Properties predicted by machine learning for possibly hypothetical materials (not calculations)

crystal & space group & case & method & remark & result \\
\hline
In2PtSe5 & I41 & F substituting for Se, at the defect's most favorable μ limit & ML-r²SCAN+rVV10 with HSE06 band edges & further charges may be stable & formation energy with Fermi level in mid gap 1.09 eV \\
gallium phosphide (100) (F-43m) on tin dioxide (100) (P42/mnm) & - & - & ML-r²SCAN+rVV10 & this method failed a lab check & work of separation 1.40 J/m² \\
MgCdTe2 & Cm & Fe on Mg's site & ML-r²SCAN+rVV10 with HSE06 band edges & further charges may be stable & transition level above valence band (0/-1) 2.16 eV \\
Pt2OsSc8(20-1) surface & C2/m & - & ML-r2SCAN & - & work function 3.11 eV \\
CdMo3Se4 & P3m1 & - & ML-r2SCAN & without LO-TO splitting & highest zone-center phonon 315 cm⁻¹ \\
single-layer h-BN in contact with Ta2Se & - & - & ML-r²SCAN+rVV10 & - & unrelaxed work of separation 0.30 J/m² \\
Ag2Ba(001) surface & C2/c & - & ML-r2SCAN & - & surface energy 0.56 J/m² \\
Pd7SnGe2 & I4/mmm & - & ML-r2SCAN & - & bulk modulus 157 GPa \\